Neural-network predictions for possibly hypothetical materials

Calculations on Ca3Li6Zn2 (Pmma) with ML-r²SCAN yield a reflectance (633 nm) of 82.9 %.

With ML-r²SCAN, we obtain for InPtMg2Sr (I4mm, no. 107) a reflectance (633 nm) of 71.9 %.

With ML-r²SCAN, we obtain for PdRh2Ho (Pnma, no. 62) a reflectance (633 nm) of 62.9 %.

Calculations on Au3OsTb (Pm-3m, no. 221) with ML-r²SCAN yield a reflectance (633 nm) of 56.1 %.

Calculations on ULa3Ba4Te8 (I4/mmm, no. 139) with ML-r2SCAN+rVV10 yield a reflectance (633 nm) of 13.7 %.

With ML-r²SCAN, we obtain for Mg2InLi3 (P4/mmm) a reflectance (633 nm) of 68.6 %.

With ML-r²SCAN, we obtain for Ir4AlZr7Y (C2/m, no. 12) a reflectance (633 nm) of 53.3 %.

Calculations on NbBe (Pm-3m) with ML-r²SCAN yield a reflectance (633 nm) of 57.0 %.

Calculations on PtCuSr (P4/nmm, no. 129) with ML-r²SCAN yield a reflectance (633 nm) of 48.6 %.

Calculations on Sr2Sc2SiGeO (P-62m) with ML-r²SCAN yield a reflectance (633 nm) of 39.7 %.

With ML-r²SCAN, we obtain for Ni6Ac2BC (Fm-3m, no. 225) a reflectance (633 nm) of 50.8 %.

With ML-r²SCAN, we obtain for Ca3YSc3Ga8CoBi12 (P21/c) a reflectance (633 nm) of 58.0 %.

With ML-r²SCAN, we obtain for SnRh6Ca12 (Im-3, no. 204) a reflectance (633 nm) of 49.8 %.

With ML-r²SCAN, we obtain for NiAg2Pd2Au3 (I4/mmm) a reflectance (633 nm) of 65.0 %.

Calculations on Rh12Ru3FeTi5 (Pm, no. 6) with ML-r²SCAN yield a reflectance (633 nm) of 62.7 %.

Calculations on Pd3Ga2Cr4Ti3 (P4/mmm, no. 123) with ML-r²SCAN yield a reflectance (633 nm) of 54.3 %.

With ML-r²SCAN, we obtain for GaZn2Co (P63/mmc, no. 194) a reflectance (633 nm) of 50.1 %.

With ML-r²SCAN, we obtain for Sc3Se2S (P63/mmc) a reflectance (633 nm) of 65.7 %.

Calculations on Pd2La2Sb (P4/mbm, no. 127) with ML-r2SCAN+rVV10 yield a reflectance (633 nm) of 48.1 %.

Calculations on Au2AgCa (R-3m, no. 166) with ML-r²SCAN yield a reflectance (633 nm) of 73.9 %.

Calculations on LaAl8Re9Si14Pb4 (P42/n) with ML-r²SCAN yield a reflectance (633 nm) of 45.7 %.

Calculations on Co4Cu3Sc (P63/m, no. 176) with ML-r²SCAN yield a reflectance (633 nm) of 59.8 %.

Calculations on Y14ZrB12Mo2 (P-3m1) with ML-r²SCAN yield a reflectance (633 nm) of 46.8 %.

With ML-r²SCAN, we obtain for Sc4Pr2S (C2/m) a reflectance (633 nm) of 54.7 %.

Calculations on Ga2Pt3W (P4/mmm, no. 123) with ML-r²SCAN yield a reflectance (633 nm) of 58.2 %.

Calculations on Ti2Ta6Y8CaCs3 (P4/mbm, no. 127) with ML-r2SCAN+rVV10 yield a reflectance (633 nm) of 50.8 %.

With ML-r²SCAN, we obtain for IrMgLi2 (P-43m, no. 215) a reflectance (633 nm) of 66.8 %.

With ML-r²SCAN, we obtain for GaPd2LaGe (P4/nmm, no. 129) a reflectance (633 nm) of 57.0 %.

Calculations on Pd3Sr2 (Cmce, no. 64) with ML-r²SCAN yield a reflectance (633 nm) of 46.1 %.

Calculations on NpSi (Pnma) with ML-r²SCAN yield a reflectance (633 nm) of 46.7 %.

Calculations on LiNa4C2 (Cmcm, no. 63) with ML-r²SCAN yield a reflectance (633 nm) of 54.9 %.

Calculations on Ca3Tm2 (P4132) with ML-r²SCAN yield a reflectance (633 nm) of 63.0 %.